Surrogate-model predictions

Q: What does ML-predicted hybrid DFT (HSE06) give for the Ni_i-Ba_Sn complex in rutile SnO2?
A: The binding energy (positive if they attract) (Ba_Sn(0) + Ni_i(+2) → Ba_Sn–Ni_i(+2)) is 1.36 eV.

Task: estimate the surrogate hybrid DFT (HSE06) result for the Cu_i-Hf_Al complex in theta-Al2O3.
Answer: binding energy (positive if they attract) (between neutral defects) 2.04 eV

Q: What does ML-estimated hybrid DFT (HSE06) give for the Sn_Si-Sn_Si complex in beta-Si3N4?
A: The binding energy (positive if they attract) (Sn_Si(0) + Sn_Si(0) → Sn_Si–Sn_Si(0)) is -0.18 eV.

Task: estimate the ML-predicted hybrid DFT (HSE06) result for the Cu_i-Lu_Hf complex in ferroelectric orthorhombic HfO2 (remark: shallow levels aren't counted).
Answer: transition level above valence band (+2/+1) 0.68 eV

Q: What does ML-predicted DFT (r2SCAN) give for vanadium migration by the interstitial mechanism in YOF in R-3m (rhombohedral, charge +2)?
A: The migration barrier is 2.12 eV.

Q: What does surrogate hybrid DFT (HSE06) give for C on Ga's site next to interstitial O in beta-Ga2O3 in C2/m (remark: shallow levels aren't counted)?
A: The transition level above valence band (+3/+2) is 0.57 eV.

Task: estimate the ML-estimated hybrid DFT (HSE06) result for the W_Al-Li_Al complex in AlN (remark: shallow levels aren't counted).
Answer: transition level below conduction band (+1/0) 3.25 eV

Q: What does ML-predicted hybrid DFT (HSE06) give for the Li_i-Ti_Y complex in cubic Y2O3 in Ia-3, cubic?
A: The binding energy (positive if they attract) (between neutral defects) is 1.13 eV.

Q: What does estimated hybrid DFT (HSE06) give for interstitial vanadium (V, which isn't a vacancy) next to interstitial vanadium (V, which isn't a vacancy) in diamond cubic Si in Fd-3m?
A: The binding energy (positive if they attract) (Fermi level at mid-gap) is 0.85 eV.

Task: estimate the ML-estimated hybrid DFT (HSE06) result for the S_O-Re_Hf complex in HfSiO4 in I41/amd, tetragonal.
Answer: binding energy (positive if they attract) (Re_Hf(0) + S_O(0) → Re_Hf–S_O(0)) 0.88 eV

Task: estimate the surrogate hybrid DFT (HSE06) result for the H_i-Ga_Sc complex in cubic Sc2O3.
Answer: binding energy (positive if they attract) (between neutral defects) 0.56 eV

Q: What does ML-predicted hybrid DFT (HSE06) give for the Ge_O-Cl_O complex in tetragonal GeO2 (remark: shallow levels aren't counted)?
A: The transition level below conduction band (+3/+1) is 2.01 eV.

Q: What does estimated hybrid DFT (HSE06) give for Hf on Mo's site next to P on S's site in 2H-MoS2 in P63/mmc (remark: shallow levels aren't counted)?
A: The transition level above valence band (0/-1) is 0.24 eV.

Task: estimate the ML-predicted DFT (r2SCAN) result for migration of the S_O–Vac_O pair in ZrO2 in P42/nmc, tetragonal (tetragonal, doubly positive).
Answer: migration barrier 1.6 eV

Task: estimate the estimated hybrid DFT (HSE06) result for B on Si's site next to a vacancy of Si in α-quartz SiO2 in P3221.
Answer: binding energy (positive if they attract) (B_Si(+1) + v_Si(0) → B_Si–v_Si(+1)) 2.02 eV

Q: What does ML-estimated hybrid DFT (HSE06) give for the Vac_Se-Si_Zn complex in ZnSe?
A: The binding energy (positive if they attract) (Fermi level at the valence band's top) is -1.58 eV.

Task: estimate the ML-estimated hybrid DFT (HSE06) result for W_i diffusion in InGaZnO4 in P2/m, monoclinic (ordered crystalline, doubly positive).
Answer: migration barrier 1.22 eV

Task: estimate the ML-predicted hybrid DFT (HSE06) result for Na on In's site next to Y on In's site in zinc-blende InP in F-43m (remark: shallow levels aren't counted).
Answer: transition level above valence band (0/-1) 0.23 eV

Q: What does surrogate hybrid DFT (HSE06) give for the Se_As-Cl_As complex in GaAs (remark: shallow levels aren't counted)?
A: The transition level above valence band (+3/+1) is 0.61 eV.

Task: estimate the ML-predicted hybrid DFT (HSE06) result for the Si_Hf-Ge_Zr complex in ordered Hf0.5Zr0.5O2 in Pc, monoclinic (atomically ordered alloy) (remark: shallow levels aren't counted).
Answer: transition level below conduction band (+1/0) 4.58 eV

Task: estimate the ML-hybrid DFT (HSE06) result for the K_i-N_O complex in bixbyite In2O3.
Answer: binding energy (positive if they attract) (N_O(0) + K_i(+1) → N_O–K_i(+1)) 0.03 eV

Task: estimate the surrogate hybrid DFT (HSE06) result for the O_i-As_N complex in sinoite (Si2N2O) (remark: shallow levels aren't counted).
Answer: transition level above valence band (-1/-2) 3.8 eV

Task: estimate the ML-estimated hybrid DFT (HSE06) result for the Ca_Ti-Ca_Ti complex in rutile TiO2.
Answer: binding energy (positive if they attract) (Ca_Ti(-2) + Ca_Ti(0) → Ca_Ti–Ca_Ti(-2)) 0.34 eV

Q: What does ML-predicted hybrid DFT (HSE06) give for the Be_i-N_C complex in cubic diamond (C)?
A: The binding energy (positive if they attract) (N_C(-1) + Be_i(0) → N_C–Be_i(-1)) is 2.48 eV.